Estimated by a model fitted to DFT

When Ta4AlC3(0001) with a DyH2(111) overlayer is calculated with ML-predicted r²SCAN+rVV10, the work of separation is 2.5 J/m².

When Pb(100) with a VRh3(100) overlayer is calculated with ML-predicted r²SCAN+rVV10, the work of separation is 2.6 J/m².

When FeAs2(001) with a Sc2O2S(0001) overlayer is calculated with ML-predicted r²SCAN+rVV10, the work of separation is 0.8 J/m².

When Ir(111) deposited on LaScO3(100) is calculated with ML-predicted r²SCAN+rVV10 (remark: this method failed a lab check: a work of adhesion's change between two substrates), the work of separation is 1.6 J/m².

We ran ML-predicted r²SCAN+rVV10 on HoHg(100) with a CoSn(10-10) overlayer and found that its work of separation is 3.1 J/m².

When P6/mmm NbB2(10-11) on P-62m Pd2Si(0001) is calculated with ML-predicted r²SCAN+rVV10, the work of separation is 2.7 J/m².

When ZnTe(100) with a TaRuSb(100) overlayer is calculated with ML-predicted r²SCAN+rVV10, the work of separation is 1.8 J/m².

We ran ML-predicted r²SCAN+rVV10 on FeB(210) with a ScAl3(100) overlayer and found that its work of separation is 3.2 J/m².

We ran ML-predicted r²SCAN+rVV10 on CoSn(20-21) with a Ho(0001) overlayer and found that its work of separation is 3.1 J/m².

We ran ML-predicted r²SCAN+rVV10 on AlB2(10-11) with a NbIr(110) overlayer and found that its work of separation is 4.6 J/m².

We ran ML-predicted r²SCAN+rVV10 on Na(110) deposited on Ta2O5(110) (remark: this method failed a lab check: a work of adhesion's change between two substrates) and found that its work of separation is 1.3 J/m².

When P21/c Pt5Se4(001) on P63/mmc Mg(0001) is calculated with ML-predicted r²SCAN+rVV10, the work of separation is 1.9 J/m².

We ran ML-predicted r²SCAN+rVV10 on BaTiF6(11-20) with a SrSn(010) overlayer (remark: this method failed a lab check: work of separation) and found that its work of separation is 0.7 J/m².

When Ta(110) deposited on Zr-terminated CaZrO3(010) is calculated with ML-predicted r²SCAN+rVV10 (remark: this method failed a lab check: a work of adhesion's change between two substrates), the work of separation is 2.3 J/m².

When cubic ZnS(100) with a Hf5Si3(10-10) overlayer is calculated with ML-predicted r²SCAN+rVV10 (remark: this method failed a lab check: work of separation), the work of separation is 2.6 J/m².

When P6/mmm YSi2(10-10) on P-4m2 AlInP2(100) [zincblende (110)] is calculated with ML-predicted r²SCAN+rVV10 (remark: this method failed a lab check: work of separation), the work of separation is 0.9 J/m².

When Cmcm Zr3AlN(021) on Pm-3m RuAl(100) is calculated with ML-predicted r²SCAN+rVV10, the work of separation is 6.1 J/m².

When Fm-3m SrCl2(111) on R3m KNO3(11-20) is calculated with ML-predicted r²SCAN+rVV10, the work of separation is 0.3 J/m².

When Cu(111) with a PtTe2(0001) overlayer is calculated with ML-predicted r²SCAN+rVV10, the work of separation is 1.4 J/m².

When Fe(110) deposited on BaF2(111) is calculated with ML-predicted r²SCAN+rVV10 (remark: this method failed a lab check: a work of adhesion's change between two substrates), the work of separation is 0.7 J/m².

We ran ML-predicted r²SCAN+rVV10 on Cu(110) with a Hf2Si(211) overlayer and found that its work of separation is 3.5 J/m².

When Pm-3m PrHg(110) on R-3m KPrO2(10-14) is calculated with ML-predicted r²SCAN+rVV10 (remark: this method failed a lab check: work of separation), the work of separation is 0.7 J/m².

We ran ML-predicted r²SCAN+rVV10 on CuAu(101) with a Tc(0001) overlayer and found that its work of separation is 3.8 J/m².

When Sr(111) deposited on RuO2(101) is calculated with ML-predicted r²SCAN+rVV10 (remark: this method has passed no lab check, and failed one on pairs that react), the work of separation is 2.8 J/m².